Approximate values from a learned model for materials that may not exist

With ML-r²SCAN+U, we obtain for monoclinic MgNiTiO9As2 (P2_1) a mh of 8.9 mₑ.

With ML-r²SCAN, averaged at 300 K, over all directions, we obtain for monoclinic TiZnAg2S4 (C2/c) a mean hole effective mass mh* of 1.25 mₑ.

With ML-r2SCAN meta-GGA, we obtain for orthorhombic ordered Cd0.5Mg0.5S (Pmc2_1) a mh of 1.41 mₑ.

With ML-r²SCAN+U, we obtain for MnAmSbO6 (P-31c) a mh of 5.3 mₑ.